crystal; symmetry; theory; shear modulus of elasticity [GPa]
InIrCa2C; #123; ML-r²SCAN; 46.4